Estimates for ideal, clean interfaces

Q: What does ML-estimated r²SCAN+rVV10 give for cubic Nb3Sn(110)/cubic Ba3SnO(110)?
A: The work of separation is 1.59 J/m².

Q: What does ML-estimated r²SCAN+rVV10 give for P-4m2 InGaP2(100) [zincblende (110)] on P4mm BaTiO3(110)?
A: The work of separation is 1.23 J/m².

Q: What does ML-estimated r²SCAN+rVV10 give for P42/mnm TiO2(110) on Fm-3m K2O(110)?
A: The work of separation is 0.93 J/m².

Q: What does ML-estimated r²SCAN+rVV10 give for Ir(001) deposited on YAlO3(100) (remark: this method failed a lab check: a work of adhesion's change between two substrates)?
A: The work of separation is 1.57 J/m².